A fitted model's guesses for materials that may not exist.

- BiMnO<sub>5</sub>As in P-1, no. 2: ML-HSE06 electronic permittivity 3.88
- ZrSeTe in P3m1, no. 156: ML-r2SCAN and r2SCAN+rVV10 electronic permittivity 13.5
- β-lithium nitridoborate: ML-HSE06 electronic permittivity 3.46
- Th<sub>2</sub>Na<sub>4</sub>Se<sub>3</sub>S<sub>3</sub> in C2/m, no. 12: ML-r2SCANh electronic permittivity 4.63
- VCrMn<sub>2</sub>O<sub>7</sub> in C2/c, no. 15: ML-HSE06 electronic permittivity 5.54
- Mo<sub>4</sub>S<sub>9</sub>O<sub>3</sub> in I-4m2, no. 119: ML-r2SCAN electronic permittivity by r2SCAN 6.88
- SbClOF<sub>8</sub> in P-42m, no. 111: ML-HSE06 electronic permittivity 2.11
- Ca<sub>2</sub>Sr<sub>2</sub>Sb<sub>2</sub>O<sub>9</sub> in P3<sub>1</sub>, no. 144: ML-r2SCAN electronic permittivity 3.42
- Ga3NbO7 in R3m: ML-r2SCAN electronic permittivity by r2SCAN 3.81
- Cr<sub>3</sub>CsS<sub>3</sub> in P6<sub>3</sub>/m, no. 176: ML-r2SCAN electronic permittivity by r2SCAN 6.43
- HgTi2Br6 in C2/m: ML-HSE06 electronic permittivity 4.16
- K<sub>2</sub>Te<sub>3</sub>O<sub>7</sub> in P-1, no. 2: ML-r2SCAN electronic permittivity by r2SCAN 3.41